Surrogate-model predictions for possibly hypothetical materials (not calculations)

formula; method; remark; energy of formation ΔEf [eV per atom]
amorphous Sb53Ge47 oxide; ML-r²SCAN+rVV10; a learned potential made the glass; -1.52
amorphous silicon-nitrogen-oxygen (36 at.% Si, 53 at.% N and 11 at.% O, ρ = 2.938 g/cm³); ML-r²SCAN+rVV10; a learned potential made the glass; -1.34
amorphous B86C14 at 2.656 g/cm³; ML-r²SCAN+rVV10; a learned potential made the glass; 0.25
amorphous germanium-tellurium-sulfur (44 at.% Ge, 16 at.% Te and 40 at.% S); ML-r²SCAN+rVV10; a learned potential made the glass; -0.12